Values estimated by a neural network (not first-principles results).

We ran ML-r2SCAN+rVV10 shifted to the HSE06 gap on Ba<sub>7</sub>Mg<sub>4</sub>As<sub>8</sub> (barium magnesium arsenide) (space group No. 14) and found that its onset of direct absorption at 10 per μm is 2.2 eV.